Estimates for ideal, clean interfaces

Cmcm ScGe (111) with an I4/mcm Pt₃Ge (112) overlayer / estimated r2SCAN+rVV10 / work per unit area to separate the interface into two free surfaces: 3.12 J m⁻²
P2₁3 OsSi (110) with a F-43m SiGe (110) overlayer / estimated r2SCAN+rVV10 / work per unit area to separate the interface into two free surfaces: 2.88 J m⁻²
Pmmn Ag₃Sn (001) with a P4/nmm TaMoN (001) overlayer / estimated r2SCAN+rVV10 / work per unit area to separate the interface into two free surfaces: 1.3 J m⁻²
I-42d ZnSnSb₂ (110) with a Fm-3m TiC (100) overlayer / estimated r2SCAN+rVV10 (remark: this method failed a lab check: work of separation) / work per unit area to separate the interface into two free surfaces: 1.1 J m⁻²
Pm-3m HoMg (100) with a Fd-3m LaMg₂ (100) overlayer / estimated r2SCAN+rVV10 / work per unit area to separate the interface into two free surfaces: 1.89 J m⁻²
I4₁/a CaZnF₄ (001) with an I4/mcm Ir₃Si (001) overlayer / estimated r2SCAN+rVV10 (remark: this method failed a lab check: work of separation) / work per unit area to separate the interface into two free surfaces: 0.68 J m⁻²
P6/mmm SrAg₅ (11-21) with a Pm-3m TiIr₃ (111) overlayer / estimated r2SCAN+rVV10 / work per unit area to separate the interface into two free surfaces: 2.73 J m⁻²
Fm-3m ZrN (100) with a P6₃/mmc PtSb (10-11) overlayer / estimated r2SCAN+rVV10 / work per unit area to separate the interface into two free surfaces: 2.23 J m⁻²